Estimates for ideal, clean interfaces

| compound | method | W_sep [J m⁻²] |
|---|---|---|
| Co(100) [Fm3̄m]/Zr₃O(101̄1) [R3̄c] | ML-r2SCAN+rVV10 | 3.8 |